Values estimated by a neural network

gallium niobate (C2/m), neutral v_Nb defect, niobium chemical potential at its upper limit by ML-DFT (r2SCAN) -> formation enthalpy 14.39 eV
ReIrO4 (rhenium iridium oxide) (Cmmm), neutral v_Re defect, rhenium chemical potential at its upper limit by ML-DFT (r2SCAN) -> formation enthalpy 3.54 eV
Lu6WS12 (R-3), neutral S vacancy, S-rich by ML-DFT (r2SCAN) -> formation enthalpy 2.14 eV
intermetallic RhIn6 (Cmcm), neutral v_Rh defect, rhodium chemical potential at its upper limit by ML-DFT (r2SCAN) -> formation enthalpy 1.87 eV
ThHfNb2C4 (P2/m), neutral C vacancy, C-rich by ML-DFT (r2SCAN) -> formation enthalpy 0.30 eV
Li3Ga2C3 (lithium gallium carbide) (P-3m1), neutral v_C defect, carbon chemical potential at its upper limit by ML-DFT (r2SCAN) -> formation enthalpy 2.15 eV
Hf2Nb2C3 (hafnium niobium carbide) (R-3m), neutral v_C defect, carbon chemical potential at its upper limit by ML-DFT (r2SCAN) -> formation enthalpy 2.03 eV
CdCu2SiTe3S (Cm), neutral v_Cu defect, copper chemical potential at its upper limit by ML-DFT (r2SCAN) -> formation enthalpy 0.10 eV
ZrFe6Ge4 (zirconium iron germanide) (R-3m), neutral v_Zr defect, zirconium chemical potential at its upper limit by ML-DFT (r2SCAN) -> formation enthalpy 2.33 eV
silver lead pyrophosphate (P-1), neutral v_O defect, oxygen chemical potential at its upper limit by ML-hybrid DFT (HSE06) -> formation enthalpy 3.57 eV
CaFe2As2 (I4/mmm), neutral Ca vacancy, Ca-rich by ML-DFT (r2SCAN) -> formation enthalpy 2.79 eV
intermetallic Ni3Au (Pm-3m), neutral v_Au defect, gold chemical potential at its upper limit by ML-DFT (r2SCAN) -> formation enthalpy 1.64 eV